Machine-learning estimates, not calculations

[ML-r2SCAN+rVV10] V₃Si(100) on a TiSi₂(010) [Cmcm] substrate: ideal work of separation = 3.8 J/m^2
[ML-r2SCAN+rVV10] TmAu(111) on a MgTiO₃(0001) substrate (remark: this method failed a lab check: work of separation): ideal work of separation = 2.2 J/m^2
[ML-r2SCAN+rVV10] Ru(10-10) on a Bi₂Se₃(0001) substrate (remark: this method failed a lab check: work of separation): ideal work of separation = 1.8 J/m^2
[ML-r2SCAN+rVV10] TiN(100) on a PtP₂(100) substrate (remark: this method failed a lab check: work of separation): ideal work of separation = 2.2 J/m^2